We used a machine-learned model to estimate what the named method would give for every value below; these are not calculations or measurements. Some random noise has been added.

For the CuZn(110)/N-terminated TaN(0001) (tungsten carbide type) junction incorporating Al at a dose of 1.4e15 cm^-2 (remark: this method has passed no lab check, and failed one on pairs that react), estimated r2SCAN+rVV10 gives the impurity-modified work of separation as 3.35 J m⁻².
Result for Na on Ge's site next to interstitial W in zinc-blende SiGe (F-43m, an ordered alloy), estimated HSE06 level, Eb (isolated defects minus complex) for neutral pair from neutral constituents: about 2.1 eV.
At the estimated r2SCAN level, the segregation energy (negative when the best interface site is more stable than a site inside the semiconductor) for the H_i defect at the boundary between Ge(111) and a film of Er5Si3 (remark: an idealized interface) is -1.80 eV.
The estimated r2SCAN functional places the dopant segregation energy (best interface site relative to the semiconductor interior, negative if the interface is preferred) for the F interstitial at the Si(111) face beneath a layer of Hf3Si2 (remark: an idealized interface) at -1.33 eV.
We report the estimated HSE06 binding energy (neutral pair from neutral constituents, energy cost of separating the pair) for Be on Si's site next to Cr on Si's site in diamond cubic Si (Fd-3m) as 0.4 eV.
Note on substitutional Sb on the Si site at the plane of contact between V3Pd and Si(111) (remark: an idealized interface): interface segregation energy with estimated r2SCAN is -1.1 eV.
Note on lithium niobate-structured LiNbO3(11-20) covered first with 13.5 atoms/nm² of S and then with Cd(0001) (remark: this method failed a lab check: a work of adhesion's change between two substrates): relaxed work of adhesion with estimated r2SCAN+rVV10 is about 0.25 J m⁻².
Next is the vanadium interstitial placed at the TiGe2 (C54)-on-SiGe(100) interface (remark: an idealized interface), where estimated r2SCAN puts the best-site segregation energy at about -1.85 eV.
For the work of adhesion (energy per area to part the interface into relaxed surfaces, leaving the impurity where the energy is lower) of a layer of Ir(111) on a substrate of Fe2P-structured Pd2Si(0001) with C at 8.3 atoms per nm² sandwiched between them (remark: this method has passed no lab check, and failed one on pairs that react), estimated r2SCAN+rVV10 yields about 2.57 J m⁻².
The relaxed work of separation that estimated r2SCAN+rVV10 assigns to the Ta(110)-on-rhombohedral trifluoride-structured AlF3(10-10) interface carrying C at an areal density of 12.5 nm^-2 (remark: this method failed a lab check: a work of adhesion's change between two substrates) is about 1.3 J m⁻².
In the estimated HSE06 description of the Au_Ge-Zr_i complex in zincblende Si0.5Ge0.5 (long-range-ordered alloy), the binding energy of the complex (isolated defects minus complex) for neutral defects is about 1.5 eV.
